Estimated by a model fitted to DFT

Within ML-estimated r2SCAN+rVV10, cubic YH2(111)/CaCu5-type YCo5(0001) is found to have an ideal work of separation of 2.65 J m⁻².
C40 NbGe2(0001)/cubic Si(111) was studied in ML-estimated r2SCAN+rVV10 (remark: this method failed a lab check: work of separation), where its ideal work of separation equals 2.67 J m⁻².
orthorhombic YSi(010)/CsCl-type YbIn(110) was studied in ML-estimated r2SCAN+rVV10, where its ideal work of separation equals 1.75 J m⁻².
pyrite-type PdAs2(100)/emplectite BiCuS2(001) was studied in ML-estimated r2SCAN+rVV10 (remark: this method failed a lab check: work of separation), where its ideal work of separation equals 0.86 J m⁻².
Within ML-estimated r2SCAN+rVV10, trigonal Ta2C(10-10)/tetragonal Cu2CdSiTe4(001) (remark: this method failed a lab check: work of separation) is found to have an ideal work of separation of 2.86 J m⁻².
Pm-3m TiRu(100) on R32 Ni3S2(10-11) was studied in ML-estimated r2SCAN+rVV10, where its ideal work of separation equals 3.54 J m⁻².
Within ML-estimated r2SCAN+rVV10, Pm-3m HoMg(110) on Pm-3m YbIn(110) is found to have an ideal work of separation of 2.14 J m⁻².
cubic YSe(100)/rhombohedral Ca2PI(10-14) was studied in ML-estimated r2SCAN+rVV10 (remark: this method failed a lab check: work of separation), where its ideal work of separation equals 0.44 J m⁻².
cubic Pd3Sn(111)/trigonal Hf2N2S(0001) was studied in ML-estimated r2SCAN+rVV10 (remark: this method failed a lab check: work of separation), where its ideal work of separation equals 1.43 J m⁻².
P42/mnm Bi2MgO6(110) on Pm-3m KMgF3(110) was studied in ML-estimated r2SCAN+rVV10, where its ideal work of separation equals 1.06 J m⁻².
Be(0001) on Ni2Si(101) (Co2Si structure) was studied in ML-estimated r2SCAN+rVV10 (remark: this method has passed no lab check, and failed one on pairs that react), where its ideal work of separation equals 3.38 J m⁻².
Within ML-estimated r2SCAN+rVV10, P4/nmm CaHCl(001) on R-3 SbI3(10-11) is found to have an ideal work of separation of 0.18 J m⁻².
tetragonal Sr2Nb5O9(001)/monoclinic Ni5Ge3(100) was studied in ML-estimated r2SCAN+rVV10, where its ideal work of separation equals 1.71 J m⁻².
Pm-3m HfRu(110) on Pna21 ZnCl2(010) was studied in ML-estimated r2SCAN+rVV10 (remark: this method failed a lab check: work of separation), where its ideal work of separation equals 1.63 J m⁻².
orthorhombic Pt2Ge3(100)/rock-salt TbAs(100) was studied in ML-estimated r2SCAN+rVV10, where its ideal work of separation equals 1.73 J m⁻².
hexagonal Hf(0001)/orthorhombic ZnSb(010) was studied in ML-estimated r2SCAN+rVV10 (remark: this method failed a lab check: work of separation), where its ideal work of separation equals 2.38 J m⁻².